Estimates, from a fitted model

Columns: ML-estimated energy gap [eV]; ML-estimated hardness [GPa]; ML-estimated melting temperature T_m [K]
ytterbium magnesium phosphide YbMg2P2 | 1.27 6.0 1815
Cs4CeSb3S7 | 1.83 1.38 1056
Ba2GdCs0.01In0.99Te5 | 1.38 1.65 1346
potassium calcium scandium oxide KCaScO3 | 5.67 4.65 2065
Ag2O12Se3Ti (space group C2/m, #12) | 2.86 3.27 809
Li2CaSi0.04Ge0.96O4 | 6.00 5.3 1729
Cu3Sb0.84Sn0.16S4 | 0.91 2.39 942
Sr2SiTe2Se2 (space group P21/m, #11) | 1.89 2.08 1307
germanous oxide (GeO) | 1.97 3.52 1023
neodymium zinc antimonide NdZn3Sb3 (space group P63/mmc, #194) | 0.11 2.67 1138
cesium barium fluoride CsBaF3 | 9.84 0.90 1282
KGdZnTe3 (space group Cmcm) | 1.99 1.35 1309
Y3Cd0.3Ca0.7O6 | 5.19 8.7 2313
dysprosium gadolinium sulfide Dy1.96Gd0.04S3 | 2.70 3.45 1936
Sm4Te3S4 | 1.35 2.44 1662
Cr4Bi1.96B0.04O15 | 1.90 3.16 861
Cd2GaTlSe4 | 1.81 1.46 1022
barium strontium silicide Ba0.57Sr0.43Si2 | 1.20 4.34 1455
KMn4O7Sb | 2.82 5.3 1689
strontium samarium sulfide SrSm2S4 | 2.77 3.01 1927
Bi2Te2.71Se0.29I0.006 | 0.22 0.95 858
Ca3GeTe4 | 1.62 2.12 1526
tristrontium diantimonide (Sr3Sb2) (space group Ia-3, #206) | 1.29 1.57 1677
Tm3PSe5Br2 | 1.82 2.20 1313